Estimates, from a fitted model

Each compound, then its ML-estimated linear thermal expansion coefficient [ppm/K]
lanthanum cadmium nickel oxide La4Cd0.12Ni2.88O9.78: 13.0
niobium germanide Nb5Ge2 (P6_3cm): 8.1
Cl8F8Nb2Sr3: 21.2
Pnma Pb1.3Ca0.001CO2.699: 22.3
Ho2SiRu2PtO11: 6.5
P6_3/m Ca4.98Ba0.02P3O12.89H0.89F0.09Cl0.04: 13.2
Sr2CoTaO6: 8.4
strontium zinc vanadium oxide SrZnV2O7 (P2_1/c): 9.5
BaLi0.3Cs0.7F2.8O0.1: 30.0
GeNa2O2: 22.4
Ga2In2O12P2Pd: 6.4
CoCd3C4O12: 12.9
LaSb0.2004Si1.4696: 11.9
Mg3Al1.98Sb0.02Ge3O12: 6.6
magnesium iron sulfide MgFeS2: 13.8
Eu2O17Pb2S5: 12.7
Er2GeO5: 7.2
dysprosium chromium nitride DyCrN3 (Pnma): 8.3
Be0.92Pt0.08: 10.2
intermetallic Pd0.14Rh0.86 (Fm-3m): 9.0
Fe1.19Mn0.81N0.721S0.159: 15.0
intermetallic SmAgSn: 14.3
LaAs13: 13.3
Cl6Co2S: 22.9